orthorhombic Ca₅Zn₂Bi₆ (space group Pbam) was studied in ML-r2SCAN+rVV10, quasi-harmonic to first order, where its mean linear thermal expansion at 300 K by r2SCAN equals 17.4 10⁻⁶/K.